Approximate values from a learned model for real and hypothetical materials (not first-principles results)

Compound  Space group  Functional  SOC-induced conduction-band spin splitting [meV]
Ca6Si3Te8Se4  P21  ML-r2SCAN+SOC  0.3
Rb4Sn2Hg2Br3F9  P-1  ML-r2SCAN+SOC  0.0
Cd2NiO2(OH)2  R-3m  ML-r2SCAN+SOC  0.0
MgZn4Ge5Se4S7  Cmc21  ML-r2SCAN+SOC  0.2